Estimates, from a fitted model

# ML-estimated melting point [K]; ML-estimated Young's modulus [GPa]
orthorhombic InPO3 [Pnma]: 1084, 53
Al2BaRb3F11: 1040, 50
TiSiNi2Hg6Pt3: 1063, 100
La3AsPb2: 1710, 75
Pr6Ti2O13: 2291, 170
ZnCs8S3Cl22: 716, 16
BiRb3Br6: 812, 15
Ga9Zr8Sm26: 1199, 70
YPrO3: 2425, 180
CoO3Sn: 1900, 190
SBr4: 308, 12
ScY2BTe2O10: 1549, 110
CeRb2Br6: 858, 17
AlTe: 1198, 37
Sn0.8Ge0.2Se: 896, 41
orthorhombic LaNdO3 [Pnma]: 2474, 150
cubic HgN2 [Pa-3]: 635, 34
CsZnI3: 704, 15
Rb3TbCl6: 1073, 20
TlRb3I6: 639, 12
Ti2NbCoSi2: 2059, 290
FeScCl6: 699, 28
AlTeBr7: 435, 13
CsLi: 385, 4.2
Sn2In: 444, 34
Gd2Te2S: 1732, 66
hexagonal PZn [P63/mmc]: 1166, 120
Gd6Te2S3O12: 1679, 100
hexagonal ZnCsCl3 [P63/mmc]: 655, 17
cubic As10Sn3 [P-43m]: 792, 64
Mg8Al5IN10: 2027, 190
Ga6Cd4Te12S: 1100, 47